Surrogate-model predictions

* rhombohedral Pt₃Te₄ (0001)/tetragonal AgAlSe₂ (101) junction: ML-estimated r2SCAN+rVV10 (remark: this method failed a lab check: work of separation) work of separation 0.37 J m-2
* cubic SrMg (100)/cubic LaAlO₃ (110) junction: ML-estimated r2SCAN+rVV10 (remark: this method failed a lab check: work of separation) work of separation 1.1 J m-2
* trigonal La₂O₃ (011̄1)/trigonal MgI₂ (0001) junction: ML-estimated r2SCAN+rVV10 work of separation 0.33 J m-2
* TaN (101̄1) (P6̄m2)/tetragonal Gd₂BiO₂ (103) junction: ML-estimated r2SCAN+rVV10 work of separation 2.67 J m-2
* cubic TmNiSb (110)/tetragonal MgF₂ (110) junction: ML-estimated r2SCAN+rVV10 work of separation 1.14 J m-2
* P42/mnm MgF2(101) on I-42d AgGaSe2(101): ML-estimated r2SCAN+rVV10 work of separation 0.28 J m-2
* hexagonal NiSb (101̄1)/orthorhombic ScGe (001) junction: ML-estimated r2SCAN+rVV10 work of separation 2.5 J m-2
* orthorhombic Cu₂SnTe₃ (101)/rhombohedral Y₂C (0001) junction: ML-estimated r2SCAN+rVV10 work of separation 2.17 J m-2